# Approximate values from a learned model for known or invented materials (not simulated directly)

Ti3NbCoNi3B12 (P3m1) | ML-r2SCAN | real part of the dielectric function at 633 nm: 2.5
MnIrO$_4$ (manganese iridium oxide) (No. 109) | ML-r²SCAN+U | heat of formation with spin-orbit effects included: -1.43 eV/atom
Mg$_8$CdZn$_3$Te$_{12}$ (magnesium cadmium zinc telluride) (No. 1) | ML-r²SCAN and r²SCAN+rVV10 | electronic polarizability volume: 79 Å³ per formula unit
K4Na2PoO5 (P1) | ML-r2SCAN | C$_{12}$: 24 GPa
CuGa$_3$As$_2$Te$_2$ (No. 115), substitutional magnesium on the copper site, at the chemical potential limit most favorable to the defect | ML-r²SCAN+rVV10 with HSE06 band edges (remark: further charges may be stable) | formation energy in the +1 charge state with the Fermi level at the valence band maximum: 0.27 eV
Dy$_5$SnS$_5$ (dysprosium tin sulfide) (No. 12) | ML-r2SCAN | ⟨ε$_2$^inter⟩ (800–2500 nm): 4.4
AgBiMo2O8 (I-4) | ML-HSE06 | normal-incidence reflectivity from ε$_∞$: 0.153
melt-quenched amorphous As$_{49}$B$_{19}$Ge$_{14}$Se$_{18}$ | ML-r²SCAN+rVV10 (remark: a learned potential made the glass) | mean coordination number ⟨r⟩: 3.4
Zn-W-Al compound Zn$_2$WAl$_3$ (No. 194) | ML-r2SCAN | universal anisotropy index A^U: 0.148
Ca$_3$FeNb$_3$Si$_2$ (calcium iron niobium silicide) (No. 189) | ML-r2SCAN | D(E$_F$): 0.601 per eV per atom
Ac$_3$SiS$_2$ (No. 51) | ML-r2SCAN | atomic volume: 30.3 A^3/atom
Zn(0001) on LaInO3(001) (orthorhombic perovskite structure) | ML-r²SCAN+rVV10 (remark: this method failed a lab check) | contact angle: 48 deg
AsSeS (P4/mmm), at 300 K | ML-r2SCAN | wavenumber below which vibrational modes carry 50% of the heat current: 47.6 cm-1
BaGaAlTe$_4$ (barium gallium aluminum telluride) (No. 125), substitutional praseodymium on the gallium site, at the chemical potential limit most favorable to the defect | ML-r²SCAN+rVV10 with HSE06 band edges (remark: further charges may be stable) | formation energy in the +2 charge state with the Fermi level at the valence band maximum: 1.83 eV
Rb$_3$Sr$_2$AgO$_6$ (rubidium strontium silver oxide) (No. 12) | ML-r2SCAN | spacing of the two lowest CBs: 0.41 eV
LiCa3In (Cmcm) | ML-r2SCAN | mass density: 2.57 g/cm^3
TmCuAgIn (F-43m) | ML-r2SCAN | resistivity–mean free path product (ρλ): 14.8 ×10⁻¹⁶ Ω m²
Lu$_7$V$_8$WO$_{28}$ (lutetium vanadium tungsten oxide) (No. 5) | ML-r2SCAN | maximum local magnetic moment: 1.29 μ_B
Cu-Ag-Ga compound Cu$_3$Ag$_2$Ga$_8$ (No. 10) | ML-r2SCAN | universal anisotropy index A^U: 1.17
NiSc2Ge4 (Immm) | ML-r2SCAN | VLT (10 nm film): 21.7 %
SrNb$_2$O$_6$ (strontium niobium oxide) (No. 150) | ML-r²SCAN+U | maximum phonon wavenumber: 851 cm-1
interface between Cd(0001) and Sc$_2$O$_3$(110) | ML-r²SCAN+rVV10 (remark: this method failed a lab check) | contact angle: 59 deg
Al-Ag-Zn-Sn compound Al$_2$AgZn$_3$Sn$_4$ (No. 115) | ML-r2SCAN | reflectivity at 650 nm: 77.1 %
SrIn$_2$GeS$_6$ (No. 1) | ML-r2SCAN | Pugh's ratio B/G: 2.25
Nb-Ni-Zn compound NbNiZn (No. 194) | ML-r2SCAN | reflectivity at 550 nm: 64.2 %
Na$_2$Cd$_2$AgBi$_2$F$_{13}$ (No. 74) | ML-r²SCAN + spin-orbit coupling | spin splitting of the conduction band: 0.0 meV
La-Sc-Ga compound LaScGa$_6$ (No. 123) | ML-r2SCAN | max. plasma freq.: 6.11 eV
ZrV$_6$Ge$_6$ (zirconium vanadium germanide) (No. 191) | ML-r2SCAN | 700–1350 nm absorption cross section per volume of a sphere in water in the small-particle limit: 4.94 μm²/μm³
Sr2HgUO6 (P21/c) | ML-r²SCAN+U | maximum phonon wavenumber: 723 cm-1
NaAgBi (P4/nmm) | ML-r²SCAN+rVV10 | atomic volume: 25.2 A^3/atom
interface between Co(0001) and TeO$_2$(100) | ML-r²SCAN+rVV10 (remark: this method failed a lab check) | work of adhesion W$_{ad}$ (at most 2γ_metal): 1.02 J/m2
MgBe$_2$Te$_3$ (magnesium beryllium telluride) (No. 9) | ML-HSEsol | mass density: 4.62 g/cm^3